Crystal; Method; Remark; Effective work function [eV]
BaGa–a-HfO₂ interface; ML-r²SCAN; "a learned potential made the glass; this method failed a lab check"; 3.3
HfSi–a-ZrO₂ interface; ML-r²SCAN; "a learned potential made the glass; this method failed a lab check"; 3.8
Zn₃Y–a-ZrO₂ interface; ML-r²SCAN; "a learned potential made the glass; this method failed a lab check"; 3.6
Ti₃Y–a-HfO₂ interface; ML-r²SCAN; "a learned potential made the glass; this method failed a lab check"; 3.3
largely disordered HfTi–a-HfO₂ interface; ML-r²SCAN; "a learned potential made the glass; this method failed a lab check"; 3.6
HfPt on amorphous SiO2; ML-r²SCAN; "a learned potential made the glass; this method failed a lab check"; 3.9
crystalline AlIr–a-ZrO₂ interface; ML-r²SCAN; "a learned potential made the glass; this method failed a lab check"; 4.1
largely disordered HfPb–a-HfO₂ interface; ML-r²SCAN; "a learned potential made the glass; this method failed a lab check"; 3.5
crystalline AgY–a-ZrO₂ interface; ML-r²SCAN; "a learned potential made the glass; this method failed a lab check"; 3.5
crystalline HfTiC₂–a-Al₂O₃ interface, interfacial oxygen 4.5 nm⁻²; ML-r²SCAN; "a learned potential made the glass; this method failed a lab check"; 3.6
La₃Mo–a-ZrO₂ interface, interfacial oxygen 4.5 nm⁻²; ML-r²SCAN; "a learned potential made the glass; this method failed a lab check"; 3.5
Co₃Ni–a-ZrO₂ interface; ML-r²SCAN; "a learned potential made the glass; this method failed a lab check"; 4.4